Estimates for ideal, clean interfaces

* chalcopyrite CuBS<sub>2</sub>(101)/orthorhombic CdP<sub>2</sub>(100): ML-predicted r²SCAN+rVV10 work of separation 0.98 J/m²
* rhombohedral RbLuSe<sub>2</sub>(10-14)/α-GaF<sub>3</sub>(0001): ML-predicted r²SCAN+rVV10 work of separation 0.74 J/m²
* trigonal BaSb<sub>2</sub>O<sub>6</sub>(11-20)/hexagonal MoTe<sub>2</sub>(0001): ML-predicted r²SCAN+rVV10 work of separation 0.3 J/m²
* face-centered cubic Pd(111)/monoclinic HfSe<sub>3</sub>(001): ML-predicted r²SCAN+rVV10 (remark: this method failed a lab check: work of separation) work of separation 1.48 J/m²
* L12-ordered CuAu<sub>3</sub>(111)/hexagonal LaCu<sub>2</sub>(0001): ML-predicted r²SCAN+rVV10 work of separation 2.59 J/m²
* Pm-3m BaSnO3(110) on P4mm BaTiO3(110): ML-predicted r²SCAN+rVV10 work of separation 3.24 J/m²
* P63/mmc Cd(0001) on R-3c InF3(01-12): ML-predicted r²SCAN+rVV10 (remark: this method failed a lab check: work of separation) work of separation 0.57 J/m²
* P63/mmc Hf2S(10-12) on R-3m RbDyO2(10-11): ML-predicted r²SCAN+rVV10 (remark: this method failed a lab check: work of separation) work of separation 1.7 J/m²
* cubic SrCl<sub>2</sub>(111)/NaCl-type LiI(111): ML-predicted r²SCAN+rVV10 work of separation 0.3 J/m²
* cubic TiN(100)/cubic SrHg(100): ML-predicted r²SCAN+rVV10 work of separation 1.06 J/m²
* I-42d CuAlTe2(001) on P21/c Pb2O3(10-1): ML-predicted r²SCAN+rVV10 work of separation 0.43 J/m²
* monoclinic Pt<sub>5</sub>Se<sub>4</sub>(001)/tetragonal CuInSe<sub>2</sub>(110): ML-predicted r²SCAN+rVV10 (remark: this method failed a lab check: work of separation) work of separation 0.64 J/m²